ML-r2SCAN gives ordered VIrGe0.5Si0.5 [Pm] a splitting of the top two valence bands of 0.002 eV.